Calculated results with some random noise added

Task: estimate the approximate HSE06 result for a La_Hf substitution paired with Ti in place of one Hf atom in HfSiO4 (space group I41/amd).
Answer: 0/-1 level below the conduction band minimum 6.64 eV